Q: What does ML-HSE06 + spin-orbit coupling give for Zn0.6875Cd0.3125Se/Hg0.3125Cd0.6875S on Zn0.75Cd0.25Se(001) (remark: this method failed a lab check)?
A: The conduction band discontinuity ΔE_c (positive if higher in Hg0.3125Cd0.6875S) is -0.79 eV.

Q: What does ML-HSE06 + spin-orbit coupling give for the AlAs0.375P0.375Sb0.25/In0.5Ga0.5As0.875P0.125 heterojunction, coherently strained to (110)-oriented InAs (remark: this method failed a lab check)?
A: The conduction band discontinuity ΔE_c (positive if higher in In0.5Ga0.5As0.875P0.125) is -0.72 eV.

Q: What does ML-HSE06 + spin-orbit coupling give for the GaAs/In0.5Al0.5As0.625P0.375 heterojunction, coherently strained to (001)-oriented GaAs (remark: this method failed a lab check)?
A: The conduction band discontinuity ΔE_c (positive if higher in In0.5Al0.5As0.625P0.375) is 0.23 eV.

Task: estimate the ML-HSE06 + spin-orbit coupling result for the AlAsP (75% P)/InGaAs (37.5% In) heterojunction, coherently strained to (001)-oriented InAs (remark: this method failed a lab check).
Answer: conduction band discontinuity ΔE_c (positive if higher in In0.375Ga0.625As) -0.41 eV

Task: estimate the ML-HSE06 + spin-orbit coupling result for the ZnCdSe (18.75% Zn)/ZnMgTe (75% Zn) heterojunction, coherently strained to (001)-oriented ZnTe (remark: this method failed a lab check).
Answer: conduction band discontinuity ΔE_c (positive if higher in Zn0.75Mg0.25Te) 1.34 eV

Q: What does ML-HSE06 + spin-orbit coupling give for the Si0.0625Ge0.84375Sn0.09375/In0.25Al0.75As0.4375P0.5625 heterojunction, coherently strained to (001)-oriented In0.375Al0.625As (remark: this method failed a lab check)?
A: The conduction band discontinuity ΔE_c (positive if higher in In0.25Al0.75As0.4375P0.5625) is 0.25 eV.

Task: estimate the ML-HSE06 + spin-orbit coupling result for the InGaSb (12.5% In)/Al0.625Ga0.375As0.5625Sb0.4375 heterojunction, coherently strained to (001)-oriented In0.5Ga0.5As (remark: this method failed a lab check).
Answer: conduction band discontinuity ΔE_c (positive if higher in Al0.625Ga0.375As0.5625Sb0.4375) 0.20 eV

Q: What does ML-HSE06 + spin-orbit coupling give for the AlInAs (81.25% Al)/CdS heterojunction, coherently strained to (001)-oriented GaAs (remark: this method failed a lab check)?
A: The conduction band discontinuity ΔE_c (positive if higher in CdS) is -0.92 eV.